Estimated by a model fitted to DFT

Crystal & System & Functional & Remark & (+2/+1) level relative to the valence band maximum [eV] \\
\hline
monoclinic hafnia & (Sc_Hf + Fe_Hf) complex & estimated HSE06 & shallow levels aren't counted & 0.12 \\